Machine-learning estimates for materials that may not exist

| formula | symmetry | theory | −Re(ε)/Im(ε) at a wavelength of 633 nm |
|---|---|---|---|
| tetragonal InLa2Pt2 | P4/mbm, tetragonal | ML-DFT-r2SCAN | 0.15 |
| triclinic Ge2La6PbTi2 | P-1, triclinic | ML-DFT-r2SCAN | 0.02 |
| rhombohedral Co4Ga2Ni14Sb3 | R3m, rhombohedral | ML-DFT-r2SCAN | 0.37 |
| trigonal Ba8Cu3Ge12Li | P3m1, trigonal | ML-DFT-r2SCAN | 0.00 |
| tetragonal Dy2MgSn2 | P4/mbm, tetragonal | ML-DFT-r2SCAN | 0.00 |
| tetragonal CrMgPt5 | P4/mmm, tetragonal | ML-DFT-r2SCAN | 0.29 |
| monoclinic Ca2Cu2Ir | C2/c, monoclinic | ML-DFT-r2SCAN | 0.12 |
| monoclinic Ag5La5Pd2 | C2/m, monoclinic | ML-DFT-r2SCAN | 0.50 |
| tetragonal Au3SbSn4Y2 | P-4m2, tetragonal | ML-DFT-r2SCAN | 0.22 |
| orthorhombic GaZn3Zr3 | Imm2, orthorhombic | ML-DFT-r2SCAN | 0.05 |
| tetragonal Ba3Be6Sc4Zn4 | P4/mmm, tetragonal | ML-DFT-r2SCAN | 0.20 |
| monoclinic Ag3Ca4Pd | Pm, monoclinic | ML-DFT-r2SCAN | 0.92 |
| orthorhombic Al8Mn3Nb4Ru5Y6 | Ima2, orthorhombic | ML-DFT-r2SCAN | 0.03 |
| Ba2AgSb | P4/mmm | ML-r2SCAN+rVV10 | 0.00 |
| tetragonal ordered Ba2MnCo3Si1.5Ge1.5 | P4mm, tetragonal | ML-r2SCAN+rVV10 | 0.03 |
| trigonal Ca5Nb3Ta2Y3Zr2 | P31m, trigonal | ML-DFT-r2SCAN | 0.24 |